intermetallic MnPt5Cu4 in Pmma was studied in ML-DFT (r2SCAN), where its estimated energy band gap equals 0.00 eV.
Y4Al5ZnPIr4 in P3m1 was studied in ML-DFT (r2SCAN), where its G-modulus equals 43.9 GPa.
Th3As2Se3 in R-3m was studied in ML-r²SCAN+rVV10, where its formation energy per atom equals -1.72 eV/atom.
Within an ML model of a dielectric-dependent hybrid + spin-orbit coupling, Ba0.5Pb0.5ZrO3/Ba0.5Sr0.5Zr0.75Sn0.25O3 on PbHf0.25Ti0.75O3(001) (remark: this method failed a lab check) is found to have an Ev(Ba0.5Pb0.5ZrO3) - Ev(Ba0.5Sr0.5Zr0.75Sn0.25O3) of 1.20 eV.
Ge16NbF31 in P1 was studied in ML-r²SCAN+D4, where its formation energy per atom equals -2.15 eV/atom.
Within ML-r²SCAN+rVV10 with HSE06 band edges, Cr(110)/Ca-terminated CaSnO3(010) is found to have an n-type barrier height of 0.13 eV.
ZrO2 with a crystalline Hf3ScN4 metal gate was studied in ML-DFT (r2SCAN) (remark: a learned potential made the glass), where its unrelaxed W_sep equals 2.92 J/m2.
InAs0.9375Sb0.0625/Hg0.625Zn0.25Mg0.125S on GaSb(001) was studied in ML-HSE06 + spin-orbit coupling (remark: this method failed a lab check), where its Ec(Hg0.625Zn0.25Mg0.125S) - Ec(InAs0.9375Sb0.0625) equals -0.01 eV.
Within ML-DFT (r2SCAN), In in dilute solid solution in Ag is found to have a dissolution energy from the elemental solute of -0.28 eV.
A Si monovacancy in Ba2SiSe4 in Pnma (optimal growth conditions for forming the defect) was studied in ML-r²SCAN+rVV10 with HSE06 band edges (remark: further charges may be stable), where its formation energy for EF in the middle of the band gap equals 1.27 eV.
The (100) surface of Ti2PoPd7Ru5 in I-43m was studied in ML-DFT (r2SCAN), where its WF equals 4.42 eV.
Within ML-HSE06 with spin-orbit coupling where it matters, over all directions, Tl2SrSe2 in Imma (carriers: both) is found to have an average electron effective mass of 0.34 m_0.
Within ML-r²SCAN+rVV10, Y3AlSe in Pm-3m is found to have a formation energy per atom of -0.95 eV/atom.
Within ML-DFT (r2SCAN), the (10-11) surface of Mg4Ga2SiB2 in P-6m2 is found to have a WF of 3.66 eV.
Pb3Bi2Se6 in R-3m was studied in ML-r²SCAN+rVV10, without spin-orbit coupling, averaged at 300 K, over all directions, where its average hole effective mass equals 0.320 m_0.
Within ML-DFT (r2SCAN), the thallium tin telluride Tl3SnTe2 in C2/c is found to have a bulk modulus K of 28.2 GPa.
a two-layer Sb2Se2S slab was studied in ML-r²SCAN+rVV10 (remark: this method failed a lab check), where its work of separation W_sep equals 0.297 J/m2.
Within ML-r²SCAN+rVV10, C9H6O7Sr in P-1 is found to have a hole effective mass of 9.3 m_0.
Within ML-r²SCAN+rVV10 with HSE06 band edges, Mo2C(010)/InSe(0001) (P63/mmc) (remark: this method failed a lab check) is found to have an n-type barrier height of 0.39 eV.
a K3OI(100)/LaGaO3(100) stack was studied in ML-r²SCAN+rVV10 (remark: this method failed a lab check), where its W_sep equals 1.30 J/m2.
Within ML-RPBE, the intermetallic UFe5Al7(110) surface in Imm2 is found to have a RPBE adsorption energy of CO of -1.42 eV.
ZnAu2SiS4 in I222 was studied in ML-r²SCAN+rVV10 (remark: without LO-TO splitting), where its highest Γ-point phonon frequency equals 515 1/cm.
Within ML-r²SCAN+rVV10 with HSE06 band edges, TaN(10-11) (P-6m2)/WO3(001) (remark: this method failed a lab check) is found to have an n-type barrier height of -1.01 eV.
C2/c Ta2O5(110) on I4/mcm SrS2(001) was studied in ML-r²SCAN+rVV10 (remark: this method failed a lab check), where its W_sep equals 0.75 J/m2.
Within ML-r²SCAN+rVV10, the yttrium zirconium bismuth oxide Y9Zr2Bi3O22 in I41/acd is found to have an estimated energy band gap of 2.49 eV.
Within ML-HSE06 + spin-orbit coupling, the ZnO–InAlN (31.25% In) heterointerface, pseudomorphic on In0.25Al0.75N(0001) (remark: this method failed a lab check) is found to have an Ec(In0.3125Al0.6875N) - Ec(ZnO) of 0.21 eV.
the ZnMgSe (25% Zn)–In0.625Al0.375As0.4375P0.5625 heterointerface, pseudomorphic on In0.4375Ga0.5625P(001) was studied in ML-HSE06 + spin-orbit coupling (remark: this method failed a lab check), where its Ev(Zn0.25Mg0.75Se) - Ev(In0.625Al0.375As0.4375P0.5625) equals -1.22 eV.
C incorporated on the O sublattice in magnesium zinc oxide Mg2ZnO3 in P-3m1 (optimal growth conditions for forming the defect) was studied in ML-r²SCAN with HSE06 band edges (remark: further charges may be stable), where its formation energy for EF in the middle of the band gap equals 5.19 eV.
SbTeO6 in I4/mmm was studied in ML-r²SCAN+rVV10, where its formation energy per atom equals -0.94 eV/atom.
Within ML-DFT (r2SCAN), the (111) face of nickel vanadium silicide Ni2VSi in Fm-3m is found to have an E_ads(H) from r2SCAN of -0.63 eV.
Within ML-r²SCAN with HSE06's shift, amorphous phosphorus tantalum lutetium oxide (Ta/(P+Ta+Lu) = 0.29, Lu/(P+Ta+Lu) = 0.19) (remark: a learned potential made the glass; this method failed a lab check) is found to have an estimated optical band gap (Tauc) of 5.19 eV.
the sodium cerium plutonium selenide Na2CePuSe4 in P2/m (absolute temperature 300 K) was studied in ML-r²SCAN+rVV10, where its isotope-pure lattice thermal conductivity (LTC) equals 2.63 W/m-K.